Machine-learning estimates, not calculations

| crystal | symmetry | system | functional | binding energy of the complex (positive means attraction) for P_N× + Fe_i• -> (P_N-Fe_i)• [eV] |
|---|---|---|---|---|
| wurtzite GaN | P63mc | P on N's site next to interstitial Fe | ML-HSE06 | 0.22 |